Machine-learning estimates, not calculations

With ML-predicted r2SCAN+rVV10, we obtain for R3m Sb2TeSe2(0001) on Fm-3m SnF3(111) an interfacial work of separation of 0.18 J m⁻².
Calculations on the tetragonal TiAl3(112)/L12 ScRh3(110) interface with ML-predicted r2SCAN+rVV10 yield an interfacial work of separation of 4.62 J m⁻².
With ML-predicted r2SCAN+rVV10, we obtain for Pm-3m HoTl(111) on Pm-3m Ca3PN(110) (remark: this method failed a lab check: work of separation) an interfacial work of separation of 1.44 J m⁻².
With ML-predicted r2SCAN+rVV10, we obtain for the rhombohedral InF3(0001)/rhombohedral Ga2O3(0001) interface an interfacial work of separation of 1.36 J m⁻².
Calculations on the tetragonal TaP(101)/orthorhombic Ag3Sn(021) interface with ML-predicted r2SCAN+rVV10 yield an interfacial work of separation of 2.01 J m⁻².
With ML-predicted r2SCAN+rVV10, we obtain for the orthorhombic BaAg2(011)/hexagonal BN(0001) interface (remark: this method failed a lab check: work of separation) an interfacial work of separation of 0.42 J m⁻².
With ML-predicted r2SCAN+rVV10, we obtain for the orthorhombic CoB(001)/cubic MgAg(110) interface an interfacial work of separation of 2.93 J m⁻².
Calculations on the α-SnWO4(010)/chalcopyrite AgAlTe2(110) interface with ML-predicted r2SCAN+rVV10 yield an interfacial work of separation of 0.21 J m⁻².
With ML-predicted r2SCAN+rVV10, we obtain for the fcc Cu(110)/rutile IrO2(110) interface an interfacial work of separation of 2.39 J m⁻².
Calculations on Sc(0001)/Ti-ended Ti5Si3(10−11) with ML-predicted r2SCAN+rVV10 (remark: this method has passed no lab check, and failed one on pairs that react) yield an interfacial work of separation of 3.23 J m⁻².
With ML-predicted r2SCAN+rVV10, we obtain for the cubic HoTl(110)/cubic Ba3SnO(100) interface an interfacial work of separation of 1.42 J m⁻².
With ML-predicted r2SCAN+rVV10, we obtain for the C15 YRh2(111)/triclinic CaGe2O5(010) interface (remark: this method failed a lab check: work of separation) an interfacial work of separation of 1.63 J m⁻².
Calculations on Fm-3m ThSe(100) on P63/mmc Ru(10-11) with ML-predicted r2SCAN+rVV10 yield an interfacial work of separation of 3.09 J m⁻².
Calculations on Pa-3 PtAs2(110) on R-3m KHoS2(10-14) with ML-predicted r2SCAN+rVV10 yield an interfacial work of separation of 0.7 J m⁻².
Calculations on I4/mcm Pt3Ge(112) on P63/mmc Hf(0001) with ML-predicted r2SCAN+rVV10 yield an interfacial work of separation of 5.28 J m⁻².
With ML-predicted r2SCAN+rVV10, we obtain for the Pu2C3-type Y2C3(110)/β-ThCl4(101) interface (remark: this method failed a lab check: work of separation) an interfacial work of separation of 1.42 J m⁻².
With ML-predicted r2SCAN+rVV10, we obtain for La(001)/Ta3N5(011) (remark: this method failed its lab check) an interfacial work of separation of 2.52 J m⁻².
With ML-predicted r2SCAN+rVV10, we obtain for the orthorhombic Nb2B3(010)/fluorite CaF2(111) interface (remark: this method failed a lab check: work of separation) an interfacial work of separation of 0.89 J m⁻².
Calculations on Cu(001)/CdF2(111) with ML-predicted r2SCAN+rVV10 (remark: this method failed a lab check: a work of adhesion's change between two substrates) yield an interfacial work of separation of 0.85 J m⁻².
Calculations on the orthorhombic V2B3(111)/tetragonal Sn(110) interface with ML-predicted r2SCAN+rVV10 yield an interfacial work of separation of 2.18 J m⁻².
Calculations on Pbam Y4C5(110) on I4/mmm SrGa4(101) with ML-predicted r2SCAN+rVV10 yield an interfacial work of separation of 1.59 J m⁻².
Calculations on Ba(110)/RuB2(210) with ML-predicted r2SCAN+rVV10 (remark: this method has passed no lab check, and failed one on pairs that react) yield an interfacial work of separation of 2.15 J m⁻².
With ML-predicted r2SCAN+rVV10, we obtain for the γ′-Cu3Al(021)/cubic AcH2(111) interface an interfacial work of separation of 1.73 J m⁻².
Calculations on I4/mmm NbPd3(001) on Pm-3n Nb3Sn(110) with ML-predicted r2SCAN+rVV10 yield an interfacial work of separation of 4.63 J m⁻².